* BeF₄Ra (Pnma): ML-HSE06 predicted band gap 9.59 eV
* Co₃Ru₄Ta (Im3̄m): ML-HSE06 predicted band gap 0.00 eV
* LiTi2Sn3SbO13 (P21): ML-HSE06 predicted band gap 4.03 eV
* BaSrCu2S3 (C2/c): ML-HSE06 predicted band gap 2.22 eV
* Cs3InBr6 (P21): ML-HSE06 predicted band gap 3.95 eV
* Sr3C3H2 (Cmcm): ML-GW (G₀W₀@HSE06) predicted band gap 2.12 eV
* MgCdSi (Pnma): ML-HSE06 predicted band gap 0.00 eV
* H₁₀N₂ORa₇ (Pca2₁): ML-HSE06 predicted band gap 2.75 eV